Estimates for ideal, clean interfaces

We ran ML-estimated r²SCAN+rVV10 on Fd3̄m YPt₂(100) grown on Pnma HfSi(110) and found that its work of separation is 3.24 J/m².
When I4/m Ti4O5(001) on Pm-3m RuAl(100) is calculated with ML-estimated r²SCAN+rVV10, the work of separation is 5.33 J/m².
We ran ML-estimated r²SCAN+rVV10 on Pnma BaH₂(001) grown on Pnma SrY₂O₄(100) and found that its work of separation is 0.81 J/m².
When P6/mmm LaCu₂(101̄0) grown on P4/nmm ZrS(001) is calculated with ML-estimated r²SCAN+rVV10, the work of separation is 1.33 J/m².
We ran ML-estimated r²SCAN+rVV10 on I4/mcm TiSb₂(112) grown on P6/mmm NbAu₂(101̄0) and found that its work of separation is 3.42 J/m².
We ran ML-estimated r²SCAN+rVV10 on Im3̄m Fe(111) grown on Pm3̄m VRh₃(111) and found that its work of separation is 4.28 J/m².
When P4/mmm FePt(001) grown on P6₃mc InN(101̄0) is calculated with ML-estimated r²SCAN+rVV10 (remark: this method failed a lab check: work of separation), the work of separation is 2.66 J/m².
We ran ML-estimated r²SCAN+rVV10 on P-3m1 Ni2In3(0001) on Pnma CsPbBr3(010) (remark: this method failed a lab check: work of separation) and found that its work of separation is 0.59 J/m².
We ran ML-estimated r²SCAN+rVV10 on P4/nmm PbBrF(001) grown on R3̄m Ba₃V₂O₈(0001) and found that its work of separation is 0.25 J/m².
When P4/mmm CuAu(101) grown on P3̄m1 Sc₂C(101̄0) is calculated with ML-estimated r²SCAN+rVV10, the work of separation is 2.57 J/m².
When Fm-3m K2Se(111) on I-42d AgGaSe2(101) is calculated with ML-estimated r²SCAN+rVV10, the work of separation is 0.31 J/m².
We ran ML-estimated r²SCAN+rVV10 on a V(110) coating on SnO2-terminated cubic perovskite-structured BaSnO₃(001) (remark: this method failed a lab check: a work of adhesion's change between two substrates) and found that its work of separation is 4.26 J/m².
We ran ML-estimated r²SCAN+rVV10 on a Re(0001) coating on TiAl-terminated antiperovskite-structured Ti₃AlC(111) (remark: this method has passed no lab check, and failed one on pairs that react) and found that its work of separation is 5.19 J/m².
When P3̄m1 HfTe₂(0001) grown on Fm3̄m NdS(100) is calculated with ML-estimated r²SCAN+rVV10, the work of separation is 0.71 J/m².
When Cmcm VB(001) on Cmcm NiB(110) is calculated with ML-estimated r²SCAN+rVV10, the work of separation is 6.2 J/m².
We ran ML-estimated r²SCAN+rVV10 on Cmcm BaPd(010) grown on Pm3̄m ScRh₃(111) and found that its work of separation is 1.76 J/m².
When I4/m Nb21S8(100) on C2/m TaAs2(10-1) is calculated with ML-estimated r²SCAN+rVV10, the work of separation is 2.47 J/m².
We ran ML-estimated r²SCAN+rVV10 on P63/mmc Ti2GaN(0001) on P-1 CaGe2O5(10-1) (remark: this method failed a lab check: work of separation) and found that its work of separation is 4.21 J/m².
We ran ML-estimated r²SCAN+rVV10 on Fm3̄m Al(111) grown on C2/c ZnSiO₃(100) (remark: this method failed a lab check: work of separation) and found that its work of separation is 1.48 J/m².
When P6₃/mmc BN(0001) grown on R3̄m KLaS₂(0001) is calculated with ML-estimated r²SCAN+rVV10, the work of separation is 0.21 J/m².
We ran ML-estimated r²SCAN+rVV10 on P4̄m2 CdZnTe₂(100) [zincblende (110)] grown on Pa3̄ RuTe₂(100) and found that its work of separation is 0.67 J/m².
When Pnnm PtGe2(010) on C2/c Ba2ZnO3(001) is calculated with ML-estimated r²SCAN+rVV10 (remark: this method failed a lab check: work of separation), the work of separation is 1.1 J/m².
We ran ML-estimated r²SCAN+rVV10 on P6/mmm ZrB₂(101̄1) grown on Pnma FeB(001) and found that its work of separation is 3.65 J/m².
When Pm3̄m CuAu₃(111) grown on P6₃mc ZnO(0001)A is calculated with ML-estimated r²SCAN+rVV10 (remark: this method failed a lab check: work of separation), the work of separation is 1.49 J/m².